## CsK2MnCl5 [I4/mcm]
ML-r2SCAN+U+rVV10 shifted to the HSE06 gap results
photon energy hν at the 1 per micron onset of direct absorption: 5.71 eV

## Sr3CuAu2Fe3 [P-62m]
ML-r²SCAN results
interband ε_2 at 2 eV: 14.1